Surrogate-model predictions

With estimated HSE06, we obtain for interstitially diffusing Ti in the +2 charge state in SiC (F-43m) (3C) a diffusion barrier of 2.28 eV.